Approximate values from a learned model (not calculations):

Q: What does ML-r²SCAN+rVV10 give for cubic CeO₂(110) deposited on tetragonal Zr₃GeO₈(001)?
A: The shortest distance across is 2.2 Å.

Task: estimate the ML-r²SCAN+rVV10 result for orthorhombic RuGa₂(001) deposited on cubic CaSe(100).
Answer: shortest distance across 2.7 Å